Machine-learning estimates, not calculations

ML-predicted HSE06 run on h-BN (P63/mmc), B on N's site next to P on B's site finished: binding energy (positive if they attract) (between neutral defects) = 4.17 eV